Predictions of a model fitted to DFT for materials that may not exist.

ML-r2SCAN+rVV10 predicts that amorphous 84.2ZrO2-10.5SiO2-5.3Al2O3 (mol%) (remark: a learned potential made the glass) has a Young's modulus E of 133 GPa. ML-r2SCAN with HSE06's shift gives amorphous Si67Ni33 oxynitride with 35% N (remark: a learned potential made the glass; this method failed a lab check) an estimated optical gap E_opt from Tauc extrapolation of 4.1 eV. ML-r2SCAN+rVV10 with HSE06 band edges gives a CuAlSe2 (101)/MgTiO3 (0001) heterostructure a band offset VBM(CuAlSe2) − VBM(MgTiO3) of 2.5 eV. ML-r²SCAN predicts that the (11-20) hexagonal Be2CrSi4Ta3V surface [P-6m2] has a surface energy of 2.4 J m-2. ML-r²SCAN gives monoclinic K8Mo8O34SiTh2 [P21/c] a B0 of 35 GPa. ML-r²SCAN predicts that the (0001) trigonal Al2C2N2Sn3Zr3 surface [P-3m1] has a surface energy of 0.3 J m-2. ML-HSE06 + spin-orbit coupling predicts that the Al0.125Ga0.875As0.1875Sb0.8125–InxAl1−xSb (x = 0.25) heterointerface on In0.25Al0.75Sb(001) (remark: this method failed a lab check) has a band offset CBM(In0.25Al0.75Sb) − CBM(Al0.125Ga0.875As0.1875Sb0.8125) of 0.9 eV. ML-r2SCAN+rVV10 predicts that amorphous Ge0.66B0.34O0.785N0.696 (remark: a learned potential made the glass) has a formation energy of -1.2 eV/atom. ML-r²SCAN predicts that a neutral Va(Li) center in monoclinic Ge5Li18Mn2Sn3Ti2 [P21/m] (lithium-rich environment) has an energy of formation of 0.7 eV. ML-r²SCAN gives Rh6Sn5B2 [P-62m] a B0 of 165 GPa. ML-r²SCAN gives Sm2Sc3Cu3Sn3S15 [Imma] an effective hole mass of 1.2 m₀. ML-HSE06 predicts that amorphous Si12Se55Te33 (remark: a learned potential made the glass) has an estimated band gap Eg excluding band-tail states of 1.8 eV. ML-r²SCAN predicts that Sc2ZrB5 [Cmcm] has a Drude plasma frequency of 3.7 eV. ML-r2SCAN+rVV10 predicts that amorphous 32.8In2O3-43.8SiO2-16.4Ta2O5-7Sc2O3 (mol%) (remark: a learned potential made the glass) has a density ρ of 5.7 g/cm^3. ML-r²SCAN predicts that orthorhombic Al4BaNi4Sr [I212121] (remark: without LO-TO splitting) has a highest phonon wavenumber at q = 0 (without LO–TO splitting) of 368 1/cm. ML-r²SCAN gives orthorhombic Ac6Ba4Cs3F37Hf2 [Cmmm] (temp. 300 K) an isotopically pure lattice thermal conductivity of 1.1 W/(m K). ML-r2SCAN on a learned potential's paths predicts that Ba hopping between interstitial positions in monoclinic Ba5O6Sr [C2/m] (ion charge: 2, path: the easiest) has a migration barrier Em of 0.6 eV. ML-r2SCAN with hybrid band edges gives the a-SrO/monolayer MoSe2 interface (remark: a learned potential made the glass; this method failed a lab check) a ΔEc (SrO relative to MoSe2) of 2.4 eV. ML-r²SCAN gives tetragonal Nb3Sc2Zr2 [I-4m2] a shear modulus of 23 GPa. ML-r²SCAN predicts that TbDy2Tl9O18 [I4/mmm] has a heat of formation of -1.5 eV/atom. ML-r2SCAN+rVV10 gives AmPaBiI4Cl3 [C2/m] a me* of 1.8 m₀. ML-r²SCAN predicts that Si and Cs on each other's sites in CsBiSiO4 [P21/m] (charge: 0) has a total energy change on exchanging the positions of two nearby atoms of 5.6 eV. ML-r2SCAN with HSE06's shift gives amorphous Si50Al33Y17 oxynitride with 39% N (remark: a learned potential made the glass; this method failed a lab check) an estimated optical gap E_opt from Tauc extrapolation of 4.9 eV. ML-r²SCAN gives YCo2Au3 [C2221] an estimated band-gap energy of 0.0 eV. ML-r²SCAN predicts that orthorhombic Bi2Cs4Mg [Pbca] has a shear modulus of 4.3 GPa. ML-r2SCAN+U and HSE06 predicts that trigonal Cl2IrMn3O13Y2 [P-3] has a low-frequency dielectric constant of 13. ML-r²SCAN gives orthorhombic BeCdGe2Na4O8 [P212121] an electronic dielectric constant of 2.9. ML-r²SCAN predicts that a single Cu ↔ Lu site swap in tetragonal CuLuOS [P4/nmm] (charge: 0) has a total energy change on exchanging the positions of two nearby atoms of 5.0 eV. ML-r²SCAN gives CaRh2IrGa4 [R-3m] an estimated band-gap energy of 0.0 eV. ML-r²SCAN gives monoclinic Al3Cu4Mg46Ni3 [C2/m] a Drude plasma frequency of 4.4 eV. ML-r²SCAN gives amorphous Al50Si31Y19 oxide (remark: a learned potential made the glass) an estimated bandgap with tail states of 4.5 eV. ML-r²SCAN gives the (001) tetragonal GaN13Pb6W6 surface [P-42m] a surface energy of 0.2 J m-2.